Surrogate-model predictions

| compound | space group | system | method | binding energy (positive if they attract) (Ag_Zr(-1) + I_O(+3) → Ag_Zr–I_O(+2)) [eV] |
|---|---|---|---|---|
| HfZrO4 | Pc | Ag on Zr's site next to I on O's site, an ordered alloy | ML-estimated HSE06 hybrid DFT | 2.71 |